Surrogate-model predictions for possibly hypothetical materials (not first-principles results):

crystal & space group & functional & result \\
\hline
CoAlS4 & P21/c & ML-DFT (r2SCAN) & modulus of elasticity 177 GPa \\
Sr4NiRu3 & Pmm2 & ML-DFT (r2SCAN) & cohesive energy including spin-orbit coupling 3.66 eV/atom \\
La2PdCuGe2 & P-6m2 & ML-DFT (r2SCAN) & B/G 2.27 \\
ScMg2Zr2 & I4/mmm & ML-DFT (r2SCAN) & volumetric mass density 3.95 g/cm3 \\